ML estimates (not calculations).

crystal & symmetry & case & method & remark & result \\
\hline
Ga2SiS & I-42d, No. 122 & - & ML-r2SCAN and r2SCAN+rVV10 & - & electronic permittivity 10.0 \\
amorphous 65SiO2·35TiO2 & - & - & ML-r2SCAN+rVV10 & a learned potential made the glass & Young's modulus 65 GPa \\
stannic oxide(010) surface & Pca2_1, No. 29 & from the bulk band edges & ML-r2SCAN meta-GGA & - & ionization potential 8.28 eV \\
Ca2CuAuN & P4/mmm, No. 123 & neutral nitrogen vacancy defect, N-rich & ML-r2SCAN meta-GGA & - & defect formation energy 1.95 eV \\
interface of In0.125Ga0.875As0.8125P0.1875 with In0.25Al0.6875Ga0.0625As, (001) orientation, at the in-plane lattice constant of InP & - & - & ML-HSE06 with spin–orbit coupling & this method failed a lab check & electron barrier from the first layer into the second 0.56 eV \\
Ta3V2TmC & Fd-3m & - & ML-GGA-PBEsol & 4f levels left out & estimated band gap 0.00 eV \\
β-Co (100)/LiH (100) & - & - & ML-r2SCAN+rVV10 with HSE06 band edges & this method failed a lab check & electron barrier 0.81 eV \\
amorphous Si0.72Ti0.28O1.381N0.413 & - & - & ML-HSE06 hybrid DFT & a learned potential made the glass & estimated gap with tail states 3.19 eV \\